These calculated values have been blurred a little, so none is exact

Compound  Symmetry  System  Functional  Remark  Result
rutile germanium oxide  P42/mnm  migration of the vanadium interstitial, charge state +2, unpaired electrons: 3  approximate HSE  -  barrier to migration in the [0 0 1] direction 1.69 eV
ZnO  P63mc  interstitially diffusing Fe in charge state +3, wurtzite, unpaired electrons: 5  approximate HSE06  In r2SCAN a form with the displaced host atom further from the guest, or the host further rearranged, lies up to 0.3 eV below the lowest compact form  energy barrier for diffusion (excluding formation) (within the (0 0 1) plane) 1.71 eV
Ag  Fm-3m  Zr(Ag) diffusing via V(Ag), fcc  approximate r2SCAN  -  hopping barrier for long-range diffusion (in all three dimensions) 0.63 eV
BN  P63/mmc  antimony migration by the interstitial mechanism, hexagonal, charge +1, unpaired electrons: 2  approximate r2SCAN  -  migration barrier (within the (0 0 1) plane) 0.58 eV
Cu2O  Pn-3m  interstitial N diffusion, cuprite, charge -1  approximate HSE06  At the lowest form the closed shell isn't the lowest electronic state; In HSE06 the form with 2 unpaired electrons is 0.26 eV lower, and its own barrier is 1.32 eV  migration barrier (in all three dimensions) 0.74 eV
SiC  F-43m  interstitial Mg diffusion, 3C, charge +2  approximate r2SCAN  -  migration barrier (in all three dimensions) 2.7 eV
zinc-blende CdTe  -  Zr interstitial, q = +4  approximate r2SCAN  -  diffusion barrier (in all three dimensions) 1.66 eV
BeO  P63mc  interstitial Ta atoms with charge +2, wurtzite, unpaired electrons: 1  approximate r2SCAN  -  migration barrier (within the (0 0 1) plane) 1.47 eV